# Approximate values from a learned model for real and hypothetical materials (not calculations)

When Hf2Sn in I4/mcm is calculated with ML-r2SCAN, the bulk modulus B_0 is 121 GPa. We ran ML-r²SCAN+rVV10 on Hf3Mg3GaPN5 in #164 and found that its bulk modulus B_0 is 156 GPa. We ran ML-r2SCAN on Mo2N in #162 and found that its bulk modulus B_0 is 324 GPa. We ran ML-r2SCAN on Ba3La2Sb4 in #20 and found that its bulk modulus B_0 is 36.1 GPa. We ran ML-r²SCAN+rVV10 on C24H26O6S2 in #2 and found that its bulk modulus B_0 is 12.4 GPa. We ran ML-r2SCAN on Ca6MgFe6Si2Pd in #162 and found that its bulk modulus B_0 is 53 GPa. We ran ML-r²SCAN+U on Sr8Ni3Ta4O24 in #166 and found that its bulk modulus B_0 is 151 GPa. We ran ML-r²SCAN+rVV10 on ordered Na0.5Li1.5CaCl4 in #2 and found that its bulk modulus B_0 is 25.6 GPa. We ran ML-r²SCAN+rVV10 on PbZnH6F12 in P21 and found that its bulk modulus B_0 is 29.1 GPa. We ran ML-r²SCAN+rVV10 on La13TiSb6As9 in P-1 and found that its bulk modulus B_0 is 64 GPa. We ran ML-r2SCAN on Sc4O in #221 and found that its bulk modulus B_0 is 82 GPa. We ran ML-r²SCAN+rVV10 on BaCaBe(SO4)F4 in #119 and found that its bulk modulus B_0 is 75 GPa. When V2ZnIn5 in #55 is calculated with ML-r2SCAN, the bulk modulus B_0 is 79 GPa. We ran ML-r2SCAN on HfRuPt7 in #51 and found that its bulk modulus B_0 is 260 GPa. We ran ML-r2SCAN on Pm2Co3 in #64 and found that its bulk modulus B_0 is 80 GPa. When Sr23Ca8HoO32 in P4/mmm is calculated with ML-PBEsol, the bulk modulus B_0 is 97 GPa. We ran ML-r²SCAN+rVV10 on Al7Zn5Cu7Sn7Se4S29 in #74 and found that its bulk modulus B_0 is 84 GPa. When NbV3O6 in #205 is calculated with ML-r²SCAN+U+rVV10, the bulk modulus B_0 is 203 GPa. When NaCuInGaTe4 in I4mm is calculated with ML-r²SCAN+rVV10, the bulk modulus B_0 is 33.3 GPa. We ran ML-r2SCAN on Ta2PtC in #166 and found that its bulk modulus B_0 is 261 GPa. When TmLuBi2Te6 in R3m is calculated with ML-r2SCAN, the bulk modulus B_0 is 21.4 GPa. When CaFe2Si4O12 in #5 is calculated with ML-r²SCAN+U, the bulk modulus B_0 is 135 GPa. When SrZrAsN in R-3m is calculated with ML-r²SCAN+rVV10, the bulk modulus B_0 is 99 GPa. When CsTlZnB2O5 in #14 is calculated with ML-r2SCAN, the bulk modulus B_0 is 24.7 GPa.